Estimates from a network trained on simulations for real and hypothetical materials (not calculations):

When Co3GeSe5 (P2/m) is calculated with ML-r2SCAN+rVV10, the ω_p,max is 2.18 eV.
We ran ML-r2SCAN meta-GGA on BaRh6B4 (P6/mmm) and found that its ω_p,max is 5.03 eV.
We ran ML-r2SCAN meta-GGA on Cr2SrSi2 (P31m) and found that its ω_p,max is 2.78 eV.
We ran ML-r2SCAN meta-GGA on Au2Ag5 (C2/c) and found that its ω_p,max is 7.58 eV.